Estimated by a model fitted to DFT

V2AlC(0001)/BaNb4O6(001) interface by estimated r²SCAN+rVV10 => work of separation W_sep 2.4 J m-2
F-43m NiMnSb(110) on Fm-3m Cu(110) by estimated r²SCAN+rVV10 => work of separation W_sep 2.48 J m-2
Fe2B(001)/Ge(100) interface by estimated r²SCAN+rVV10 (remark: this method failed a lab check: work of separation) => work of separation W_sep 2.51 J m-2
MgO(100)/Ca2GeO4(100) interface by estimated r²SCAN+rVV10 => work of separation W_sep 0.63 J m-2
In(001)/YCuS2(100) interface by estimated r²SCAN+rVV10 (remark: this method failed a lab check: work of separation) => work of separation W_sep 0.48 J m-2
BaTiF6(10-10)/IrF3(10-14) interface by estimated r²SCAN+rVV10 => work of separation W_sep 1.12 J m-2
Li(111)/Mo2N(001) interface by estimated r²SCAN+rVV10 => work of separation W_sep 2.14 J m-2
film of La(111) on NbSi2(0001) by estimated r²SCAN+rVV10 (remark: this method has passed no lab check, and failed one on pairs that react) => work of separation W_sep 2.87 J m-2